Estimated by a model fitted to DFT

compound, method, remark, ideal work of separation [J/m2]
Cu₃Au(110) (Pm3̄m) on a SnSe(100) (Pnma) substrate, ML-r2SCAN+rVV10, this method failed a lab check: work of separation, 1.2
ScNiSb(110) (F4̄3m) on a Rb₂S(110) (Fm3̄m) substrate, ML-r2SCAN+rVV10, -, 1
HfZrO₄(001) (P2₁) [ferroelectric hafnia (100)] on a SiO₂(001) (I4̄2d) substrate, ML-r2SCAN+rVV10, -, 3.1
HfB₁₂(111) (Fm3̄m) on an AuSn(0001) (P6₃/mmc) substrate, ML-r2SCAN+rVV10, -, 2.8
CdTe(100) (F4̄3m) on a MgCO₃(101̄4) (R3̄c) substrate, ML-r2SCAN+rVV10, -, 0.3
Fd-3m ZnRh2O4(100) on P3121 Te(10-10), ML-r2SCAN+rVV10, -, 1.5
Mo₂B(101) (I4/mcm) on a Tm(0001) (P6₃/mmc) substrate, ML-r2SCAN+rVV10, -, 3.8
Nb₅B₆(010) (Cmmm) on a NbP(103) (I4₁md) substrate, ML-r2SCAN+rVV10, -, 4.5
ScS(100) (Fm3̄m) on a SiSe₂(110) (Ibam) substrate, ML-r2SCAN+rVV10, this method failed a lab check: work of separation, 0.3
Pm-3m HoTl(100) on Im-3m Ta(100), ML-r2SCAN+rVV10, -, 3.3
Zr(0001)/YAlO₃(001) (orthorhombic perovskite structure) interface, ML-r2SCAN+rVV10, this method failed a lab check: a work of adhesion's change between two substrates, 2.4
TiAl₃(101) (I4/mmm) on a DyCl₃(021) (Cmcm) substrate, ML-r2SCAN+rVV10, this method failed a lab check: work of separation, 0.8